Machine-learning estimates for real and hypothetical materials (not first-principles results)

Within ML-LDA, PdS$_2$Te$_3$ in #63 is found to have a shear elastic modulus of 12.6 GPa.

The (100) surface of Mg15SnTe16 in I-43m (from the bulk band edges) was studied in ML-r²SCAN, where its E$_{vac}$ − E$_{VBM}$ equals 5.64 eV.

the AlAs$_{1-x}$Sb$_x$ (x = 0.375)–In$_{0.125}$Al$_{0.125}$Ga$_{0.75}$As heterointerface on In$_{0.875}$Al$_{0.125}$As(001) was studied in ML-HSE06 with spin–orbit coupling (remark: this method failed a lab check), where its conduction band offset E$_c$(In$_{0.125}$Al$_{0.125}$Ga$_{0.75}$As) − E$_c$(AlAs$_{0.625}$Sb$_{0.375}$) equals -0.64 eV.

the PbZrO$_3$–Ba$_x$Sr$_{1-x}$ZrO$_3$ (x = 0.5) heterointerface on Ba$_{0.5}$Pb$_{0.5}$ZrO$_3$(001) was studied in an ML model of a dielectric-dependent hybrid with spin–orbit coupling (remark: this method failed a lab check), where its valence band offset E$_v$(PbZrO$_3$) − E$_v$(Ba$_{0.5}$Sr$_{0.5}$ZrO$_3$) equals 1.09 eV.